Estimated by a model fitted to DFT

CaTi$_{2}$O$_{4}$ (001) [Cmcm] on top of Pd$_{7}$Se$_{4}$ (010) [P2$_{1}$2$_{1}$2] was studied in ML-estimated r2SCAN+rVV10, where its separation work equals 2.31 J m⁻².
P-3m1 PdTe2(0001) on Fddd TiSi2(001) was studied in ML-estimated r2SCAN+rVV10, where its separation work equals 1.56 J m⁻².
NiSi (001) [Pnma] on top of Mo$_{2}$N (101) [I4$_{1}$/amd] was studied in ML-estimated r2SCAN+rVV10, where its separation work equals 4.48 J m⁻².
Within ML-estimated r2SCAN+rVV10, InAs (100) [F-43m] on top of ZnRh$_{2}$O$_{4}$ (100) [Fd-3m] is found to have a separation work of 2.47 J m⁻².